Approximate values from a learned model for materials that may not exist (not calculations):

At the ML-r2SCAN+rVV10 level, C₈H₇ClO₄ (P2₁/c, monoclinic) shows a predicted band gap Eg of 2.91 eV. According to ML-DFT (r2SCAN), Mg₅Pd₃Ga (I-42m, tetragonal) has a predicted band gap Eg of 0.00 eV. According to ML-DFT (r2SCAN), BiZn₂₄Ga₂₃O₂₄N₂₄ (Cm, monoclinic) has a predicted band gap Eg of 0.93 eV. According to ML-DFT (r2SCAN), CsCON₅ (P2₁/c, monoclinic) has a predicted band gap Eg of 3.39 eV.